Surrogate-model predictions

P42/mnm MgF2(110) on P21/c LaVO4(001) by ML-r²SCAN+rVV10 → work of separation 0.56 J/m²